Surrogate-model predictions for known or invented materials (not calculations)

ML-r²SCAN run on InP (100) with a VRh overlayer finished: interfacial energy σ = -0.1 J/m2
ML-r²SCAN run on ZnO (101̄0) with a CoSi₂ overlayer finished: interfacial energy σ = 0.4 J/m2
ML-r²SCAN run on InGaP₂ (001) with a Nb₄N₅ overlayer finished: interfacial energy σ = 1.5 J/m2
ML-r²SCAN run on Si (111) with a NiGa overlayer, with Y segregated at the interface finished: interfacial energy σ = 0.0 J/m2
ML-r²SCAN run on Si (100) with a Mg₂La overlayer finished: interfacial energy σ = -0.2 J/m2
ML-r²SCAN run on SiGe (100) with a VIr₃ overlayer finished: interfacial energy σ = 0.2 J/m2
ML-r²SCAN run on O-terminated diamond (100) with a Zr₃In overlayer finished: interfacial energy σ = -6.0 J/m2
ML-r²SCAN run on c-BN (110) with a TaC overlayer finished: interfacial energy σ = 3.8 J/m2
ML-r²SCAN run on Ag3Sn on InP(110) finished: interfacial energy σ = 0.6 J/m2
ML-r²SCAN run on AlGaSb₂ (110) with a HfPd₃ overlayer finished: interfacial energy σ = 0.7 J/m2
ML-r²SCAN run on V5Si3 on GaSb(001) finished: interfacial energy σ = 1.6 J/m2
ML-r²SCAN run on W2B on CdTe(110) finished: interfacial energy σ = 2.2 J/m2
ML-r²SCAN run on AlP (110) with a Ti₂N overlayer finished: interfacial energy σ = 1.2 J/m2
ML-r²SCAN run on In₂AsP (001) with a ScRh overlayer finished: interfacial energy σ = 0.2 J/m2
ML-r²SCAN run on Si (100) with a TiB₂ overlayer, with Sr segregated at the interface finished: interfacial energy σ = 2.0 J/m2
ML-r²SCAN run on Ga₂AsP (001) with a VRh overlayer finished: interfacial energy σ = 0.3 J/m2
ML-r²SCAN run on VRh on c-BN(001) finished: interfacial energy σ = 3.3 J/m2
ML-r²SCAN run on AuCu on ZnS(001) finished: interfacial energy σ = 1.0 J/m2
ML-r²SCAN run on Ta3Sn on ZnO(000-1) finished: interfacial energy σ = -1.9 J/m2
ML-r²SCAN run on AlSb (001) with a ZrIr₂ overlayer finished: interfacial energy σ = 0.7 J/m2
ML-r²SCAN run on InP (100) with a Hf₅Si₃ overlayer finished: interfacial energy σ = 0.0 J/m2
ML-r²SCAN run on CdS (101̄0) with an YNi overlayer finished: interfacial energy σ = -2.0 J/m2
ML-r²SCAN run on Ti5Sn3 on Ge(001) finished: interfacial energy σ = 0.1 J/m2
ML-r²SCAN run on AlSb (001) with a Sc₃In overlayer finished: interfacial energy σ = -0.4 J/m2